* TiV2Zn4 in Immm, (103) surface: ML-r²SCAN surface energy 1.8 J/m2